Estimated by a model fitted to DFT

{"formula": "Cu(001) on MoO2(100) (tugarinovite structure)", "xc": "surrogate r²SCAN+rVV10", "remark": "this method has passed no lab check, and failed one on pairs that react", "interfacial cleavage energy [J m⁻²]": 1.59}